Formula & Symmetry & Theory & Remark & Estimated band gap [eV] \\
\hline
HfTi$_3$NiRh & Pmc2$_1$ & ML-DFT (r2SCAN) & - & 0.00 \\
DyZrSb & I4/mmm & ML-DFT (r2SCAN) & 4f levels left out & 0.00 \\
IrWCr$_4$ & F$\bar{4}$3m & ML-DFT (r2SCAN) & - & 0.00 \\
Ti$_4$O & P2/c & ML-DFT (r2SCAN) & - & 0.00 \\
Ta$_3$RhAl$_2$C & Fd$\bar{3}$m & ML-vdW-DF3-opt2 & - & 0.00 \\
FeW$_3$O$_6$ & Pc & ML-r2SCANh & - & 0.72 \\
Mg$_2$CdHg$_5$Br$_{16}$ & Pm & ML-r2SCAN+rVV10 & - & 2.19 \\
Na2FeO2 & Ibam & ML-DFT-PBEsol & - & 0.22 \\
Ba2AsGaO6 & R-3m & ML-DFT (r2SCAN) & - & 2.70 \\
Ga$_2$Ni$_3$W$_3$F$_{32}$ & Pm & ML-r2SCAN+U+rVV10 & - & 1.29 \\
Ta$_2$Ti$_3$Cr$_2$CuW & P4/nmm & ML-r2SCAN+D4 & - & 0.00 \\
MgGaAt5 & P21/m & ML-r2SCAN+rVV10 & - & 1.54 \\
Hg$_2$CdSe$_3$ & Cc & ML-r2SCAN+rVV10 & - & 0.00 \\
ScSn$_2$ & P6$_2$22 & ML-DFT (r2SCAN) & - & 0.00 \\
VMn3Rh4 & Pmmm & ML-DFT (r2SCAN) & - & 0.00 \\
VCu$_5$Zn$_4$ & P$\bar{4}$m2 & ML-DFT (r2SCAN) & - & 0.00 \\